{"compound": "NdZnO3", "space_group": "R-3c", "method": "ML-r2SCAN+U", "centroid of the phonon DOS [1/cm]": 277}
{"compound": "Cs3KV4S4O24", "space_group": "Pbcn", "method": "ML-r2SCAN meta-GGA", "centroid of the phonon DOS [1/cm]": 450}
{"compound": "KGeTeN", "space_group": "Pca21", "method": "ML-r2SCAN meta-GGA", "centroid of the phonon DOS [1/cm]": 231}
{"compound": "Be7Al6In3P19", "space_group": "C2/m", "method": "ML-r2SCAN meta-GGA", "centroid of the phonon DOS [1/cm]": 316}
{"compound": "Cr2Te3", "space_group": "R-3", "method": "ML-r2SCAN meta-GGA", "centroid of the phonon DOS [1/cm]": 141}
{"compound": "Na6Mg2(SiO3)4(SO4)", "space_group": "Fd-3", "method": "ML-r2SCAN meta-GGA", "centroid of the phonon DOS [1/cm]": 444}
{"compound": "CoRa3S8", "space_group": "R-3m", "method": "ML-r2SCAN+rVV10", "centroid of the phonon DOS [1/cm]": 177}
{"compound": "AlCuO3", "space_group": "R3", "method": "ML-r2SCAN+U", "centroid of the phonon DOS [1/cm]": 432}